Q: What does ML-r2SCAN with HSE06 band edges give for a Nb substitutional on Mo (Nb_Mo) in tetragonal barium molybdate(VI) (I4₁/a) (in the growth that favours it most) (remark: further charges may be stable)?
A: The formation energy at the VBM for charge state -1 is 4.2 eV.

Q: What does ML-r2SCAN with HSE06 band edges give for a Ge substitutional on Te (Ge_Te) in monoclinic Cu₂HfTe₃ (C2/m) (in the growth that favours it most) (remark: further charges may be stable)?
A: The formation energy at the VBM for charge state -1 is 1.7 eV.

Task: estimate the ML-r2SCAN with HSE06 band edges result for interstitial Sn (Snᵢ) in tetragonal BeSnAs₂ (I4̄2d) (in the growth that favours it most) (remark: further charges may be stable).
Answer: formation energy at the VBM for charge state -1 5.9 eV

Task: estimate the ML-r2SCAN with HSE06 band edges result for a Mn substitutional on Cu (Mn_Cu) in tetragonal La₂Cu₂O₂TeS (P4mm) (in the growth that favours it most) (remark: further charges may be stable).
Answer: formation energy at the VBM for charge state -1 3.5 eV

Q: What does ML-r2SCAN+rVV10 with HSE06 band edges give for F on Te's site in Ag2ZnSnTe4 (I-4) (in the growth that favours it most) (remark: further charges may be stable)?
A: The formation energy at the VBM for charge state -1 is 2.0 eV.

Task: estimate the ML-r2SCAN+rVV10 with HSE06 band edges result for an Al substitutional on Zr (Al_Zr) in monoclinic Cu₂ZrTe₃ (C2/m) (in the growth that favours it most) (remark: further charges may be stable).
Answer: formation energy at the VBM for charge state -1 0.7 eV

Q: What does ML-r2SCAN with HSE06 band edges give for a Be substitutional on B (Be_B) in tetragonal Ba₃BN₃ (P4/mmm) (in the growth that favours it most) (remark: further charges may be stable)?
A: The formation energy at the VBM for charge state -1 is 0.9 eV.

Q: What does ML-r2SCAN+rVV10 with HSE06 band edges give for Mn on Zn's site in Cd2ZnTe3 (Cc) (in the growth that favours it most) (remark: further charges may be stable)?
A: The formation energy at the VBM for charge state -1 is 2.4 eV.

Task: estimate the ML-r2SCAN+rVV10 with HSE06 band edges result for As on a lattice site (As_Se) in trigonal elemental selenium (P3₁21) (in the growth that favours it most) (remark: further charges may be stable).
Answer: formation energy at the VBM for charge state -1 1.3 eV

Q: What does ML-r2SCAN+rVV10 with HSE06 band edges give for a Sn substitutional on Cr (Sn_Cr) in orthorhombic CrOF (Pnma) (in the growth that favours it most) (remark: further charges may be stable)?
A: The formation energy at the VBM for charge state -1 is 5.4 eV.

Q: What does ML-r2SCAN+rVV10 with HSE06 band edges give for a N substitutional on Te (N_Te) in tetragonal AgCd₂AlTe₄ (I4̄2m) (in the growth that favours it most) (remark: further charges may be stable)?
A: The formation energy at the VBM for charge state -1 is 4.5 eV.

Q: What does ML-r2SCAN with HSE06 band edges give for a F substitutional on O (F_O) in monoclinic zirconium tungstate (C2/c) (in the growth that favours it most) (remark: further charges may be stable)?
A: The formation energy at the VBM for charge state -1 is 5.9 eV.

Q: What does ML-r2SCAN with HSE06 band edges give for Si on the Se site (Si_Se) in monoclinic silicon(IV) selenide (P2₁/c) (in the growth that favours it most) (remark: further charges may be stable)?
A: The formation energy at the VBM for charge state -1 is 4.3 eV.

Q: What does ML-r2SCAN with HSE06 band edges give for an In substitutional on Si (In_Si) in monoclinic SrTiSiS₅ (C2/c) (in the growth that favours it most) (remark: further charges may be stable)?
A: The formation energy at the VBM for charge state -1 is 1.9 eV.

Q: What does ML-r2SCAN with HSE06 band edges give for a Si substitutional on Ge (Si_Ge) in tetragonal Cu₂GeNSe₄ (I4̄) (in the growth that favours it most) (remark: further charges may be stable)?
A: The formation energy at the VBM for charge state -1 is 1.5 eV.

Q: What does ML-r2SCAN with HSE06 band edges give for a P monovacancy (V_P) in orthorhombic AgP₄N₇ (Pmn2₁) (in the growth that favours it most) (remark: further charges may be stable)?
A: The formation energy at the VBM for charge state -1 is 8.1 eV.